| Crystal | Space group | Functional | Reciprocal dispersive power |
|---|---|---|---|
| LuCrSbO₆ | P4₂nm, no. 102 | ML-r2SCAN+U shifted to the HSE06 gap | 9.0 |
| KScC₂N₄ | Pbcn, no. 60 | ML-r2SCAN shifted to the HSE06 gap | 21.9 |
| DyNaO₂ | R-3m, no. 166 | ML-r2SCAN+rVV10 with independent particles and HSE06's gap | 43.6 |
| Sb₂MnO₇As | Cm, no. 8 | ML-r2SCAN+U shifted to the HSE06 gap | 15.5 |
| Ta₂ZnBa₆O₁₂ | C2/m, no. 12 | ML-r2SCAN shifted to the HSE06 gap | 37.1 |
| Pb₃P₄O₁₄ | C2, no. 5 | ML-r2SCAN+rVV10 shifted to the HSE06 gap | 40.1 |
| AlNaKCsH₂F₄ | I-4m2, no. 119 | ML-r2SCAN+rVV10 shifted to the HSE06 gap | 62.3 |
| Pb₃Ta₂SO₄F₁₀ | Fdd2, no. 43 | ML-r2SCAN+rVV10 shifted to the HSE06 gap | 37.1 |
| Pb16I7Br24Cl | C2/m | ML-r2SCAN shifted to the HSE06 gap + spin-orbit coupling | 7.9 |
| Ni₄As₆N₁₂Se | P-1, no. 2 | ML-r2SCAN shifted to the HSE06 gap | 16.1 |
| Rb₄CsBr₅ | Immm, no. 71 | ML-r2SCAN+rVV10 shifted to the HSE06 gap | 39.4 |
| InBr₃ | P2₁/c, no. 14 | ML-r2SCAN+rVV10 shifted to the HSE06 gap | 19.5 |